According to ML-r²SCAN+rVV10 shifted to the HSE06 gap, FrCu₂Cl₃ (Cmcm) has an Abbe value of 33.0.